Surrogate-model predictions

## film of W2C (010) (Pbcn) on SrSn (010) (Cmcm)
estimated r2SCAN+rVV10 results
work of interfacial separation: 2.26 J/m^2

## film of Cu3Al (001) (Pmmn) on Ir2Si (100) (Pnma)
estimated r2SCAN+rVV10 results
work of interfacial separation: 3.99 J/m^2

## Fm-3m InTe(110) on I4/mcm Mo5Si3(110)
estimated r2SCAN+rVV10 results
work of interfacial separation: 2.24 J/m^2

## R-3m KLaO2(10-14) on Cmce Bi2TeO6(010)
estimated r2SCAN+rVV10 results
work of interfacial separation: 1.32 J/m^2